Estimates, from a fitted model

Columns: ML-estimated elastic constant C12 [GPa]; ML-estimated average atomic volume [Å³/atom]
GaB2 | 99, 9.4
VZn | 88, 14.0
Ag2PdBr6 | 21.6, 27
AlS [P63/mmc, no. 194] | 32.1, 21
PtW3C4 | 228, 10.6
KBr0.66Cl0.34 | 6.8, 34
ZnGe | 38.3, 18.7
Cs3Pb4Rh2F17 | 26.0, 18.1